ML estimates (not calculations).

Calculations on a-La₀.₆₃Al₀.₃₇O₁.₅ with ML-r²SCAN+rVV10 (remark: a learned potential made the glass) yield a Young's modulus (Y) of 87 GPa.
With ML-r²SCAN, we obtain for a ZrB₂/Si (111) stack a specific interfacial energy of 1.7 J/m².
With ML-r²SCAN+rVV10 with HSE06 band edges, we obtain for a fcc Ag (110) contact to trigonal La₂O₂Se (011̄1) (remark: this method failed a lab check) an electron Schottky barrier of 1.3 eV.
With ML-HSE06, we obtain for MgMn₄S₅ (magnesium manganese sulfide) [R3̄m, no. 166] an estimated VBM–CBM gap of 2.8 eV.
Calculations on Na6Mn3ReCl21 [P1] with ML-r²SCAN+U+rVV10 yield a m_e* of 8 mₑ.
With ML-r²SCAN+rVV10 with HSE06 band edges, we obtain for the Mo (110)/ZnF₂ (100) interface an electron Schottky barrier of 1.5 eV.
With ML-r²SCAN, we obtain for Sc₃Mn₂IrSi₃ (scandium manganese iridium silicide) [Amm2, no. 38] an elastic shear modulus of 84 GPa.
With ML-r²SCAN, we obtain for the (001) surface plane of SrTa₂Ge₂ (strontium tantalum germanide) [Fddd, no. 70] a vacuum work function of 2.8 eV.
With ML-r²SCAN+rVV10, we obtain for SnAg₂BaTeS₃ [P1, no. 1] a hole eff. mass of 0.4 mₑ.
With ML-r²SCAN, we obtain for crystalline Os₃Tc on a-HfO₂, interfacial oxygen 4.5 nm⁻² (remark: a learned potential made the glass) an ideal work of separation with unrelaxed surfaces of 2.0 J/m².
With ML-r²SCAN and r²SCAN+rVV10, we obtain for Cd₂Al₄Tm₂SrSe₁₂ [P1̄, no. 2] a static dielectric constant of 13.
Calculations on the (101̄1) surface plane of RaZn₂P₂ (radium zinc phosphide) [P3̄m1, no. 164] (from the bulk band edges) with ML-r²SCAN yield a valence band maximum below the vacuum level of 3.3 eV.
With ML-r²SCAN, we obtain for CaPdF6 [R-3] an ion-clamped dielectric constant of 2.6.
With ML-r²SCAN+U, we obtain for Mn₃Cr₃O₁₀ (manganese chromium oxide) [Cmcm, no. 63] a ΔE_f of -2.1 eV/atom.
Calculations on Mn4AlSnGe [P1] with ML-r²SCAN yield a compression modulus of 73 GPa.
With ML-r²SCAN+rVV10, we obtain for Cs₂NaAlCl₆ (cesium sodium aluminum chloride) [Fm3̄m, no. 225] a m_e* of 0.5 mₑ.
With ML-r²SCAN+rVV10, we obtain for the VS₂/1L-SnS junction a work of separation without relaxation of 0.4 J/m².
Calculations on a TiAl₃/AlSb (110) stack with ML-r²SCAN with HSE06 band edges (remark: this method failed a lab check) yield an electron Schottky barrier of 0.9 eV.
With ML-r²SCAN, we obtain for ZnCu₂SiO₃S [P1, no. 1] an elastic shear modulus of 34 GPa.
With ML-r²SCAN+rVV10 with HSE06 band edges, we obtain for an orthorhombic CrB (111) contact to zinc-blende BeTe (110) (remark: this method failed a lab check) an electron Schottky barrier of 1.2 eV.
With ML-r²SCAN+rVV10 with HSE06 band edges, we obtain for a substitutional In impurity at the Cd site (InCd) in CdCu₂SiTe₂Se₂ [Fmm2, no. 42] (remark: further charges may be stable) a (+1/0) CTL above the VBM of 1.0 eV.
Calculations on F in Cu at 400 K with ML-r²SCAN yield a segregation free energy at grain boundaries (ΔF_seg) of -1.0 eV.
With ML-r²SCAN+rVV10, we obtain for amorphous Mg97Si3 oxide (remark: a learned potential made the glass) a Young's modulus (Y) of 122 GPa.
With ML-r²SCAN+rVV10, we obtain for the CoSi₂ (111)/1L-HfSe₂ junction a work of separation without relaxation of 0.5 J/m².